Crystal, Space group, Functional, Efficiency of an ideal solar cell 0.5 μm thick by direct absorption [%]
LiRbSe2SnTe, C2/m, ML-r2SCAN+rVV10 shifted to the HSE06 gap, 18
Co2Cr2In2K8S13, Fddd, ML-r2SCAN+rVV10 shifted to the HSE06 gap, 21
Cd2O7Rb2Ti2, P1, ML-r2SCAN shifted to the HSE06 gap, 0
KPSe4Sr, Pnma, ML-r2SCAN+rVV10 shifted to the HSE06 gap, 8
H6O3S4, P2_1/c, ML-r2SCAN+rVV10 shifted to the HSE06 gap, 0
Ba3Nb2O9Pd, P-3m1, ML-r2SCAN+U shifted to the HSE06 gap, 2
BaO8P2V, P-1, ML-r2SCAN+U shifted to the HSE06 gap, 2
AgP2ScZn, P3m1, ML-r2SCAN shifted to the HSE06 gap, 12